Crystal  Symmetry  Theory  Remark  Result
orthorhombic intermetallic V3Cu4(1 3 1) surface  Cmme  ML-r²SCAN  -  surface energy γ 2.05 J/m^2
melt-quenched amorphous Ti0.54Mg0.46OxNy (N/(N+O) = 0.85)  -  ML-r2SCAN+rVV10  a learned potential made the glass  E-modulus 148 GPa
tetragonal Pa3CsO2N4(1 0 0) surface  P4/mmm  ML-r2SCAN+rVV10  -  valence band maximum below the vacuum level 2.67 eV
Sc3FeC4/ZnO(10-10) interface  -  ML-r²SCAN  -  interface energy per unit area -2.79 J/m^2
cubic ZnGa2O4(100) on a hexagonal Ru(0001) substrate  -  ML-r2SCAN+rVV10  this method failed a lab check  work of separation (WoS) 2.56 J/m^2
orthorhombic intermetallic Mg2Ir2Ga  Immm  ML-r²SCAN  -  estimated energy band gap 0.00 eV
BiGaSe3  Ama2  ML-r2SCAN+rVV10  -  hole effective mass mh* 0.99 m₀
In0.625Al0.375As0.5P0.5/Al0.1875Ga0.8125P on GaAs(001)  -  ML-HSE06 + spin-orbit coupling  this method failed a lab check  band offset VBM(In0.625Al0.375As0.5P0.5) − VBM(Al0.1875Ga0.8125P) 0.13 eV